Estimates for ideal, clean interfaces

Crystal & Functional & Remark & Work of separation [J/m²] \\
\hline
B2 TbMg (100)/cubic TbHg (111) junction & ML-estimated r2SCAN+rVV10 & - & 2.22 \\
orthorhombic GaO$_2$H (100)/chalcopyrite AgAlTe$_2$ (110) junction & ML-estimated r2SCAN+rVV10 & - & 0.64 \\
cubic Ir (111)/rutile IrO$_2$ (110) junction & ML-estimated r2SCAN+rVV10 & - & 2.47 \\
rhombohedral AgScO$_2$ (0001)/tetragonal HfO$_2$ (101) junction & ML-estimated r2SCAN+rVV10 & - & 1.02 \\
Fm-3m TaN(100) on Cmce Ba5Sb4(100) & ML-estimated r2SCAN+rVV10 & this method failed a lab check: work of separation & 1.18 \\
fcc Co (100)/trigonal BaSb$_2$O$_6$ (10$\bar{1}$1) junction & ML-estimated r2SCAN+rVV10 & this method failed a lab check: work of separation & 1.8 \\
bcc Ta (100)/zircon-type TbAsO$_4$ (110) junction & ML-estimated r2SCAN+rVV10 & this method failed a lab check: work of separation & 2.35 \\
CsCl-type HoHg (110)/rock-salt TbTe (100) junction & ML-estimated r2SCAN+rVV10 & - & 1.35 \\
interface between Ce (001) and ZnGa$_2$O$_4$ (001) & ML-estimated r2SCAN+rVV10 & this method failed a lab check: a work of adhesion's change between two substrates & 2.18 \\
α-GaGeTe (0001)/cubic GeTe (111) junction & ML-estimated r2SCAN+rVV10 & - & 0.41 \\
tetragonal CoPt (100)/α-BaCu$_2$S$_2$ (100) junction & ML-estimated r2SCAN+rVV10 & this method failed a lab check: work of separation & 2.71 \\
Pm-3n Nb3Au(110) on Pnma Ir2Si(100) & ML-estimated r2SCAN+rVV10 & - & 5.65 \\